ML estimates for known or invented materials (not simulated directly)

At the ML-r2SCAN+rVV10 with HSE06 band edges level, the cubic CaTe(100)/tetragonal CuInSe₂(110) heterojunction shows a valence band offset Ev(CaTe) − Ev(CuInSe₂) of -0.1 eV. At the ML-r2SCAN+rVV10 with HSE06 band edges level, Cm B4C(010) on P63/mmc MoSe2(0001) shows a valence band offset Ev(B₄C) − Ev(MoSe₂) of -0.7 eV. At the ML-r2SCAN+rVV10 with HSE06 band edges level, the cubic BaZrO₃(110)/rhombohedral B(112̄0) heterojunction shows a valence band offset Ev(BaZrO₃) − Ev(B) of -4.1 eV. At the ML-r2SCAN+rVV10 with HSE06 band edges level, the trigonal BeF₂(101̄0)/tetragonal BaO₂(110) heterojunction, coincidence cell 2 shows a valence band offset Ev(BeF₂) − Ev(BaO₂) of -5.4 eV. At the ML-r2SCAN+rVV10 with HSE06 band edges level, the orthorhombic BeSiN₂(100)/tetragonal SnO₂(101) heterojunction shows a valence band offset Ev(BeSiN₂) − Ev(SnO₂) of 0.8 eV. At the ML-r2SCAN+rVV10 with HSE06 band edges level, the cubic K₂S(110)/orthorhombic Sb₂S₃(100) heterojunction shows a valence band offset Ev(K₂S) − Ev(Sb₂S₃) of -0.3 eV. According to ML-r2SCAN+rVV10 with HSE06 band edges, the tetragonal AlInP₂(112) [zincblende (110)]/tetragonal Sr₂TiO₄(001) heterojunction has a valence band offset Ev(AlInP₂) − Ev(Sr₂TiO₄) of 2.2 eV. At the ML-r2SCAN+rVV10 with HSE06 band edges level, the tetragonal ZnAl₂Te₄(100)/tetragonal Cu₂HgSiTe₄(110) heterojunction shows a valence band offset Ev(ZnAl₂Te₄) − Ev(Cu₂HgSiTe₄) of -0.9 eV. According to ML-r2SCAN+rVV10 with HSE06 band edges, the monoclinic Al₂O₃(100)/orthorhombic CdP₂(100) heterojunction has a valence band offset Ev(Al₂O₃) − Ev(CdP₂) of -3.2 eV. At the ML-r2SCAN+rVV10 with HSE06 band edges level, the cubic NaBr(110)/orthorhombic Cs₂P₃(111) heterojunction shows a valence band offset Ev(NaBr) − Ev(Cs₂P₃) of -3.4 eV. At the ML-r2SCAN+rVV10 with HSE06 band edges level, the orthorhombic MoO₃(100)/cubic C(100) heterojunction, coincidence cell 4 shows a valence band offset Ev(MoO₃) − Ev(C) of -1.2 eV. At the ML-r2SCAN+rVV10 with HSE06 band edges level, the cubic NaCl(100)/tetragonal HfGeO₄(001) heterojunction shows a valence band offset Ev(NaCl) − Ev(HfGeO₄) of 0.6 eV. At the ML-r2SCAN+rVV10 with HSE06 band edges level, the cubic CsCl(100)/cubic InSb(100) heterojunction shows a valence band offset Ev(CsCl) − Ev(InSb) of -3.7 eV. At the ML-r2SCAN+rVV10 with HSE06 band edges level, I4/mcm CsN3(112) on F-43m BeS(111)B shows a valence band offset Ev(CsN₃) − Ev(BeS) of -1.1 eV. At the ML-r2SCAN+rVV10 with HSE06 band edges level, the cubic ZnSe₂(100)/orthorhombic MgTi₂O₅(001) heterojunction shows a valence band offset Ev(ZnSe₂) − Ev(MgTi₂O₅) of 2.0 eV. According to ML-r2SCAN+rVV10 with HSE06 band edges, I4/mmm SrO2(001) on Pnma GeSe(001) has a valence band offset Ev(SrO₂) − Ev(GeSe) of -1.2 eV.